README: all listed values are machine-learned estimates of what the stated method would give and should not be cited as calculations or measurements. Some random noise has been added.

This section concerns a vacancy decorated with one C and one Sb on adjacent substitutional sites in germanium (remark: all defects neutral), whose overall binding energy in ML-estimated HSE06 is about 1.4 eV.
Modelling a vacancy with four Bi on neighbouring lattice sites in germanium with one Pt atom in an interstitial position attached with ML-estimated HSE06, one finds that the trap binding energy (last interstitial only, all species neutral, positive if trapped) is 0.72 eV.
We report the ML-estimated HSE06 pairing energy (isolated neutral defects minus neutral pair, positive if bound) for H substituting for Ge adjacent to substitutional Ta on the Si site in SiGe, ordered as zinc blende (the real alloy is random) as 3.0 eV.
The table lists the ML-estimated HSE06 binding energy for a pair of adjacent defects in SiGe, ordered as zinc blende (the real alloy is random) comprising Mg on the Ge sublattice and the Cd-on-Ge substitution (remark: all defects neutral) as 1.0 eV.
The predicted pair stabilization energy (energy saved by combining two neutral defects into a neutral complex) for Si (Fd-3m) containing a single Be atom replacing Si and one Cr atom in place of a host Si atom as nearest neighbours, using ML-estimated HSE06, is 0.81 eV.
[ML-estimated HSE06] The neutral complex binding energy for Si (Fd-3m) containing a single P atom replacing Si and a single Mn atom replacing Si as nearest neighbours is about 2.06 eV.
The neutral-pair binding energy (positive when the pair is more stable than its separate neutral parts) for one Mn atom in an interstitial position in the first coordination shell of Al at a site normally held by Ge in SiGe (F-43m), according to ML-estimated HSE06, is 1.40 eV.
Q: What is the ML-estimated HSE06 binding energy (energy released when two neutral defects form a neutral pair) for a complex of the Ca-on-Ge substitution and a single Ga atom replacing Ge at nearest-neighbour separation in Ge (Fd-3m)? A: about 0.62 eV.
